ML-r²SCAN+rVV10 predicts that MnMo2S4 (C2/m) has a band-gap shift per unit pressure of -18 meV/GPa.